Surrogate-model predictions

ML-predicted HSE06 predicts that the Cu-on-Hf substitution immediately neighbouring a vacant O site in monoclinic HfO2 has a charge-conserving binding energy for Cu_Hf(-3) + v_O(+2) → Cu_Hf–v_O(-1) of 2.92 eV.
ML-predicted HSE06 predicts that substitutional I on the Si sublattice next to a C interstitial in 4H-SiC has a binding energy with pair and constituents neutral of 2.67 eV.